Approximate values from a learned model for materials that may not exist (not calculations)

Pm-3m LuMg(110) on Cmcm TaB(010) was studied in ML-r2SCAN+rVV10 (remark: this method failed a lab check), where its work of separation equals 3.7 J/m².
Within ML-r2SCAN+D4, the (100) surface of Co2Si9Ag6Te18 (Pmc21) is found to have a surface energy of 0.3 J/m2.
Sc18AlCuAg2Ru4 (Cm) was studied in ML-r2SCAN meta-GGA, where its predicted band gap equals 0.0 eV.
Within ML-r2SCAN+rVV10, a CoSi2(110) (Fm-3m)/CdCl2(0001) (R-3m) stack, fit 2 (remark: this method failed a lab check) is found to have a work of separation of 0.2 J/m².
Ra3MoO6(112) (P21/c) was studied in ML-r2SCAN+rVV10, where its ionization energy equals 4.7 eV.
C18H14O(021) (P21) was studied in ML-r2SCAN meta-GGA, where its adsorption energy of F by r2SCAN equals 0.2 eV.
Within ML-r2SCAN+rVV10 with HSE06 band edges, the Ag(100) (Fm-3m)/SmSF(001) (P4/nmm) contact (remark: this method failed a lab check; 4f levels left out) is found to have an electron barrier of -0.2 eV.
Within ML-r2SCAN meta-GGA, V on H-terminated diamond(110) is found to have an interface energy of 1.7 J/m².
Within ML-DFT (PBEsol), Ta2Co2Pd (P4/mbm) is found to have a bulk modulus of 244 GPa.
Ba3Ag2O5 (Pbca) was studied in ML-r2SCAN meta-GGA, where its predicted band gap equals 0.8 eV.
A V_Rh (q = 0) center in Ru4Rh5 (R-3m) (under rhodium-rich conditions) was studied in ML-r2SCAN meta-GGA, where its defect formation energy equals 2.1 eV.
amorphous Sb10Ag49Te41 was studied in ML-r2SCAN+rVV10 (remark: a learned potential made the glass), where its density equals 7.5 g/cm³.